crystal & space group & case & method & result \\
\hline
FeMn$_2$O$_2$ & I4/mmm, no. 139 & - & ML-r²SCAN & lightness in the CIE L*a*b* color space 66.0 \\
CsYHgTe$_3$ & Cmcm, no. 63 & - & ML-r2SCAN+rVV10 and r2SCAN & binding energy of the hole polaron 24.2 meV \\
Zn3Te7Se6S8 & P-43m & at 300 K & ML-r2SCAN+rVV10 & median free path of the heat carriers 20.5 nm \\
C$_{14}$H$_{12}$Cl$_4$Sn & C2/c, no. 15 & - & ML-r2SCAN with spin–orbit coupling & spin-orbit-induced spin splitting in the valence band 0.00 meV \\
In$_5$BrO$_{10}$ & Pc, no. 7 & - & ML-r2SCAN with spin–orbit coupling & band gap E$_g$ including spin-orbit coupling (r2SCAN) 1.80 eV \\
Pu(IO$_3$)$_4$ & P4$_2$/n, no. 86 & - & ML-r2SCAN+rVV10 shifted to the HSE06 gap & optical absorption edge at 1 μm⁻¹ (direct transitions only) 3.50 eV \\
I4/mmm K2HgO2(110) on I41/a BaMoO4(101) & - & - & ML-r2SCAN+rVV10 & interface dipole (ID) 0.12 eV \\
KLi$_2$BS$_3$ & Pnma, no. 62 & at T = 300 K & ML-r²SCAN & off-diagonal contribution to lattice thermal conductivity in percent 41.1 \\
Ca$_2$CoPtZn & Imm2, no. 44 & - & ML-r²SCAN & lightness in the CIE L*a*b* color space 76.5 \\
BaIn$_7$Sn$_5$ & Imm2, no. 44 & - & ML-r²SCAN & universal elastic anisotropy index 1.34 \\
La$_3$LiSe$_6$ & Cmc2$_1$, no. 36 & - & ML-HSE06 & refractive index n 2.62 \\
Cs$_2$RbV$_3$F$_9$ & P312, no. 149 & - & ML-r2SCAN+U & separation of the two highest valence bands in the VBM spin channel 0.003 eV \\